Output of a DFT surrogate

Calculations on MoAl2O6 (P-31m) with ML-r2SCAN yield an effective mass of a hole (m*_h) of 1.39 m_e.
With ML-r²SCAN+rVV10, we obtain for ordered Mg0.5Zn0.5Te0.25Se0.75 (C2) an effective mass of a hole (m*_h) of 0.81 m_e.
Calculations on Zn2MgSe3 (Imm2) with ML-r²SCAN+rVV10 yield an effective mass of a hole (m*_h) of 0.78 m_e.
With ML-r²SCAN+rVV10, we obtain for Tl4UMg2Ba5S15 (C2) an effective mass of a hole (m*_h) of 3.14 m_e.
With ML-r2SCAN, we obtain for K7Cu6F19 (P21/c) an effective mass of a hole (m*_h) of 10.8 m_e.
With ML-r²SCAN+U, we obtain for ScCu2LuO4 (P-3m1) an effective mass of a hole (m*_h) of 3.20 m_e.
Calculations on SrCs7Si8 (Pa-3) with ML-r2SCAN yield an effective mass of a hole (m*_h) of 7.0 m_e.
With ML-r2SCAN, we obtain for InNbO3 (Pca21) an effective mass of a hole (m*_h) of 0.84 m_e.
Calculations on ReInSrO6 (P43) with ML-r2SCAN yield an effective mass of a hole (m*_h) of 7.8 m_e.
Calculations on AuNd2RbS4 (Cmcm) with ML-r2SCAN yield an effective mass of a hole (m*_h) of 0.99 m_e.
With ML-r2SCAN, we obtain for Cs3(Mo2O7)(HMoO4) (P21/c) an effective mass of a hole (m*_h) of 25.5 m_e.
Calculations on CdCs2O2 (I4/mmm) with ML-r2SCAN yield an effective mass of a hole (m*_h) of 3.13 m_e.